ML-r²SCAN+rVV10 with HSE06 band edges gives Ag (001)/GeO₂ (100) (rutile structure) an n-type barrier height of -0.33 eV.

ML-PBEsol+U predicts that Pr₂CuRuO₆ [I4mm] has a total (electronic + ionic) dielectric constant of 21.7.